Estimates for ideal, clean interfaces

Compound	Method	Ideal work of separation (W_sep) [J m⁻²]
Cu₂CdSnS₄(001)/InGaO₃(0001)	ML-estimated r2SCAN+rVV10	0.4